Properties predicted by machine learning for real and hypothetical materials (not first-principles results):

We ran ML-r2SCAN+U on monoclinic As1 F3 K1 Mn1 O3 (P21/c) and found that its effective mass of electrons is 10.5 mₑ.
We ran ML-r2SCAN+U on monoclinic Gd1 O4 V2 (C2/c) and found that its effective mass of electrons is 9.0 mₑ.